ML-r2SCAN+rVV10 predicts that tetragonal Bi2Ni2ScO4Se2 (I4/mmm) has an interband contribution to ε2 at 3 eV of 6.4.

ML-hybrid DFT (HSE06) predicts that orthorhombic Tl2GaF9 (C222_1) has a predicted lowest direct bandgap of 3.9 eV.